Surrogate-model predictions

compound; space group; system; theory; result
alpha-quartz SiO2; -; interstitial C next to interstitial F; ML-predicted HSE06; stabilization energy of the pair in C_i(+1) + F_i(-1) → C_i–F_i(0) 2.32 eV
α-Al2O3; -; C on Al's site next to Sb on Al's site; estimated HSE06; binding energy (positive if they attract) (C_Al(-1) + Sb_Al(0) → C_Al–Sb_Al(-1)) 2.16 eV
germanium; -; Na atom at an interstitial site beside Si in place of one Ge atom; ML-HSE06; stabilization energy of the pair in Si_Ge(0) + Na_i(+1) → Si_Ge–Na_i(+1) -0.01 eV
rutile SnO2; -; Nb at a site normally held by Sn adjacent to substitutional C on the O site; ML-HSE06; energy gain upon C_O(+6) + Nb_Sn(+1) → C_O–Nb_Sn(+7) -1.36 eV
2H-MoS2; -; interstitial H next to interstitial Li; ML-HSE06; complex binding energy, H_i(-1) + Li_i(+1) → H_i–Li_i(0) 0.92 eV
rutile TiO2; P42/mnm; W_Ti substitution paired with a C interstitial; ML-predicted HSE06; binding energy (positive if they attract) (between neutral defects) 0.93 eV
monoclinic ZrO2; -; P replacing a Zr atom next to a missing O atom; surrogate HSE06; binding energy in the neutral charge state 1.49 eV
diamond (C); -; O_C-C_i pair; surrogate HSE06; association energy for O_C(0) + C_i(0) → O_C–C_i(0) 5.34 eV